Rough figures, taken from calculations and perturbed at random

Q: What does approximate DFT-HSE06 give for Ba on Hf's site next to Sc on Hf's site in monoclinic HfO2 (P21/c) (remark: the host may rearrange around Ba_Hf–Sc_Hf(-1))?
A: The transition level above valence band (-1/-3) is 2.02 eV.

Q: What does approximate DFT-HSE06 give for the titanium–fluorine complex (Ti_Zr–F_i) in baddeleyite (zirconium dioxide) (remark: Ti_Zr–F_i can rearrange into a lower defect)?
A: The transition level above valence band (-1/-2) is 3.85 eV.

Q: What does approximate DFT-HSE06 give for C on N's site next to Ca on Al's site in wurtzite AlN (P63mc)?
A: The transition level above valence band (-1/-2) is 3.24 eV.

Task: estimate the approximate DFT-HSE06 result for substitutional lanthanum on the hafnium site (La_Hf) in ordered Hf0.5Zr0.5O2 (Pc, monoclinic) (atomically ordered alloy) (remark: the host may rearrange around La_Hf(+1); the host may rearrange around La_Hf(+2)).
Answer: transition level above valence band (+2/+1) 0.33 eV